Estimates, from a fitted model

One useful number: LuH3O3 has an ML-estimated highest phonon frequency ω_max of 3732 cm⁻¹.
IIRC the ML-estimated highest Γ-point phonon frequency of NaLa(CrO4)2 is around 23 THz.
Typical value at room temperature, ML-estimated fundamental gap of Nd3In9CsBiSe20: 1.27 electron-volts
The tabulated ML-estimated thermal conductivity of WCdV2Sr5O14 is 2.60 W/(m K).